Values estimated by a neural network for known or invented materials.

| Formula | Space group | System | Theory | Remark | Result |
|---|---|---|---|---|---|
| CsLaCd4Te4S2 | Cmcm | - | ML-r2SCAN | - | mean lattice thermal conductivity with one isotope of each element at 300 K by the Boltzmann equation in r2SCAN 0.60 W/(m K) |
| orthorhombic Hf4CuAu3 | Pmm2 | - | ML-r2SCAN | - | predicted band gap 0.00 eV |
| rhombohedral Lu2Fe3Al(10-17) surface | R-3m | - | ML-r2SCAN | - | work function 3.48 eV |
| triclinic SbLa2I2 | P-1 | - | ML-HSE06 with spin-orbit coupling | - | predicted band gap 0.00 eV |
| monoclinic Li2NiTeO6 | P2/m | - | ML-r2SCAN | - | electronic permittivity by r2SCAN 5.43 |
| BaSrErSbO6 | P-1 | - | ML-r2SCAN | - | electronic permittivity 3.85 |
| monolayer BiOBr on Cd(10-10) | - | - | ML-r²SCAN+rVV10 with HSE06 band edges | this method failed a lab check | electron barrier -0.39 eV |
| monoclinic RbGa3Te4 | P2/m | V_Te center | ML-HSE06 | further charges may be stable | transition level above valence band (0/-1) 1.11 eV |